ML-r²SCAN on a learned potential's paths predicts that O migration by the vacancy mechanism in YSc3Ti9Sn3O30 in P2 (charge: -2, path: the easiest) has a migration barrier of 0.96 eV.